Estimated by a model fitted to DFT

P-6m2 MoP(10-11)/Fm-3m Cu(100) interface by surrogate r²SCAN+rVV10 => work of separation 3.3 J/m²
P63/mmc MnSb(10-10) on Pm-3m Ni3Si(111) by surrogate r²SCAN+rVV10 => work of separation 2.4 J/m²
Pm-3m ScPt(111)/Cmcm HfTe5(010) interface by surrogate r²SCAN+rVV10 => work of separation 1.5 J/m²
P63/mmc Ti2GaN(0001) on Fm-3m RbCl(110) by surrogate r²SCAN+rVV10 (remark: this method failed a lab check: work of separation) => work of separation 0.4 J/m²
Cmcm NbB(001)/P4_12_12 TeO2(101) interface by surrogate r²SCAN+rVV10 (remark: this method failed a lab check: work of separation) => work of separation 2.5 J/m²
Fm-3m KH(100)/Pnnm CaCl2(010) interface by surrogate r²SCAN+rVV10 => work of separation 0.3 J/m²
I-42d CuBS2(110)/P6_3/mmc MoSe2(0001) interface by surrogate r²SCAN+rVV10 => work of separation 0.3 J/m²
P4/mmm MnPt(101) on Cmcm BaPd(010) by surrogate r²SCAN+rVV10 => work of separation 1.6 J/m²